Output of a DFT surrogate for real and hypothetical materials (not first-principles results):

We ran ML-r²SCAN on Li$_2$V$_{15}$AgGe$_{10}$ [R$\bar{3}$m, no. 166] and found that its interband ε2 (2 eV) is 19.9.
We ran ML-HSE06+D3 on TeS$_2$ [P$\bar{3}$m1, no. 164] and found that its net magnetic moment is 0.000 μB per atom.
When Gd$_4$C$_3$ [I$\bar{4}$3d, no. 220] is calculated with ML-r²SCAN, the r2SCAN gap without the coupling is 0.48 eV.
When Mn$_2$Sn$_8$S$_5$O$_5$ [Pnma, no. 62] is calculated with ML-r²SCAN+U and HSE06, the total infrared intensity is 13830 km/mol.
When CuHg$_3$Be$_3$AlTe$_8$ [P$\bar{4}$, no. 81] is calculated with ML-r²SCAN+rVV10, the vibrational free energy (298 K) is -37 meV/atom.
We ran ML-r²SCAN on LaTePdAs$_2$ [P4/nmm, no. 129] and found that its daylight through a 10 nm film is 30.6 %.
We ran ML-r²SCAN on TaV$_2$Pt [Ama2, no. 40] and found that its density is 13.3 g/cm³.
We ran ML-r²SCAN on ordered Ba$_{0.4}$Sr$_{0.6}$O [R$\bar{3}$m, no. 166] and found that its Poisson ratio is 0.263.